Estimates from a network trained on simulations (not first-principles results)

At the ML-r2SCAN+rVV10 level, C16H12BrN (space group C2) shows an electron effective mass of 5.4 m_0.

According to ML-DFT (r2SCAN), the Zr5O2S8 (31-2) surface (space group C2/m) has a VBM depth below vacuum of 6.35 eV.

According to ML-hybrid DFT (HSE06), PbMn2Br6 (space group C2/m) has an estimated band gap of 3.94 eV.

At the ML-DFT (r2SCAN) level, Cl in hcp Co at 500 K shows a grain boundary segregation free energy of -1.13 eV.

According to ML-DFT (r2SCAN), CsSi (space group I41/acd) has an estimated band gap of 1.47 eV.

According to ML-HSE06 with spin–orbit coupling, the AlAs1−xPx (x = 0.875)–InxGa1−xP (x = 0.625) heterointerface grown on GaAs0.75Sb0.25(001) (remark: this method failed a lab check) has a valence band offset (AlAs0.125P0.875 relative to In0.625Ga0.375P) of -0.29 eV.

According to ML-r2SCAN+rVV10, Sr3Sn2O7 (100) (Cmcm)/Si3N4 (10-10) (P31c) (remark: this method failed a lab check) has an ideal work of separation (W_sep) of 2.24 J m-2.

At the ML model of a dielectric-dependent hybrid with spin–orbit coupling level, the AgNbO3–BaxCa1−xTiO3 (x = 0.5) heterointerface grown on KTa0.5Sb0.5O3(001) (remark: this method failed a lab check) shows a conduction band offset (Ba0.5Ca0.5TiO3 relative to AgNbO3) of 0.52 eV.

According to ML-r2SCAN+U, Li2MnRh2O5 (space group P3c1) (at 300 K) has a lattice contribution to thermal conductivity in the isotopically pure limit of 16.3 W m-1 K-1.

At the ML-r2SCAN+rVV10 level, AgMg(110) on V-ended SrVO3(001) (cubic perovskite structure) (remark: this method failed a lab check) shows a separation work of 1.58 J m-2.

According to ML-r2SCAN+rVV10, Al2TeSe2 (space group Cc) has an estimated band gap of 2.31 eV.

According to ML-DFT (r2SCAN), CaYGaGeO6 (space group Pm) has a high-frequency dielectric constant ε∞ (r2SCAN) of 4.03.

According to ML-r2SCAN with HSE06 band edges, NbRh in contact with 3C-SiC (110) (remark: this method failed a lab check) has an n-type barrier height of 0.63 eV.

According to ML-HSE06 with spin–orbit coupling, the AlxGa1−xSb (x = 0.5)–In0.75Ga0.25As0.25P0.75 heterointerface grown on GaSb(001) (remark: this method failed a lab check) has a valence band offset (Al0.5Ga0.5Sb relative to In0.75Ga0.25As0.25P0.75) of 0.43 eV.

At the ML-r2SCAN+rVV10 with HSE06 band edges level, the Tc (0001) (P63/mmc)/Ga2Te5 (101) (I4/m) interface (remark: this method failed a lab check) shows an n-type barrier height of 0.63 eV.

According to ML-r2SCAN+rVV10, the ZrN (100)/ML GaSe contact has a work per unit area to rigidly separate the interface of 1.21 J m-2.